Estimated by a model fitted to DFT

tetragonal Hf5Te4 (110) grown on hexagonal Pd2Ge (11-21) was studied in surrogate r2SCAN+rVV10, where its work of interfacial separation equals 1.81 J/m^2. Within surrogate r2SCAN+rVV10, cubic NiAl (110) grown on rhombohedral PtCoO2 (01-12) is found to have a work of interfacial separation of 2.68 J/m^2.